# Learned estimates of DFT results for possibly hypothetical materials

[ML-r2SCAN+U] rhombohedral Sr3PuMo3Pb4O16 (space group R-3m, No. 166): CBM effective mass = 5.4 m0
[ML-r2SCAN+rVV10] orthorhombic Cs2RbEr3Te6 (space group C222_1, No. 20): CBM effective mass = 0.50 m0
[ML-r2SCAN+rVV10, without spin-orbit coupling, over all directions] Cd12H7S4Br7O8 (space group Pc): CBM effective mass = 0.30 m0
[ML-r2SCAN, without spin-orbit coupling, over all directions] orthorhombic SrZnO2 (strontium zinc oxide) (space group Pnma, No. 62): CBM effective mass = 0.36 m0
[ML-DFT (r2SCAN)] trigonal NaAg2Y3F12 (space group P3, No. 143): CBM effective mass = 0.67 m0
[ML-HSE06 with spin-orbit coupling where it matters, over all directions] tetragonal Hg6GeMo2O12 (space group P-4m2, No. 115): CBM effective mass = 0.66 m0
[ML-r2SCAN+U] monoclinic YVClO4 (space group Cc, No. 9): CBM effective mass = 4.1 m0
[ML-DFT (r2SCAN)] triclinic Zn2P2O7·2H2O (space group P-1, No. 2): CBM effective mass = 0.50 m0
[ML-r2SCAN+rVV10] triclinic C11H12N2O3S (space group P-1, No. 2): CBM effective mass = 7.2 m0
[ML-DFT (r2SCAN)] Pr3GeO5(BrO4) (space group P21/c): CBM effective mass = 2.9 m0
[ML-r2SCAN+rVV10] triclinic C22H18O8 (space group P-1, No. 2): CBM effective mass = 5.5 m0
[ML-r2SCAN+rVV10] triclinic Fr3Cs4Rb6Li2Ag15P10 (space group P-1, No. 2): CBM effective mass = 0.48 m0
[ML-DFT (r2SCAN)] monoclinic BaNa2CaV4O13 (space group Cm, No. 8): CBM effective mass = 7.3 m0
[ML-DFT (r2SCAN)] triclinic ordered Na0.5Li0.5LaTi2O6 (space group P1, No. 1): CBM effective mass = 1.15 m0
[ML-HSE06 with spin-orbit coupling where it matters, over all directions] tetragonal ordered Al0.75Ga0.25N (space group I-42m, No. 121): CBM effective mass = 0.33 m0
[ML-DFT (r2SCAN)] monoclinic NdGaSO2 (space group P2_1/c, No. 14): CBM effective mass = 0.64 m0
[ML-DFT (r2SCAN)] orthorhombic Fr2CdAs4Se5S3 (space group P2_12_12_1, No. 19): CBM effective mass = 1.18 m0
[ML-DFT (r2SCAN)] hexagonal ordered CdFe2Se1.6S2.4 (space group P6_3, No. 173): CBM effective mass = 6.6 m0
[ML-r2SCAN+rVV10] Rb2AgIF2 (space group P-1): CBM effective mass = 0.48 m0
[ML-r2SCAN+rVV10] monoclinic K2Zn3Si2S8 (space group C2, No. 5): CBM effective mass = 0.42 m0
[ML-r2SCAN+U+rVV10] triclinic Ca3S(SH)4 (space group P-1, No. 2): CBM effective mass = 0.98 m0
[ML-DFT (r2SCAN)] tetragonal Fr3Li2F5 (space group I4/mmm, No. 139): CBM effective mass = 0.44 m0
[ML-r2SCAN+U] Al2LuUO6 (space group Fm-3m): CBM effective mass = 0.99 m0
[ML-DFT (r2SCAN)] orthorhombic TmPTe (space group Pnma, No. 62): CBM effective mass = 0.30 m0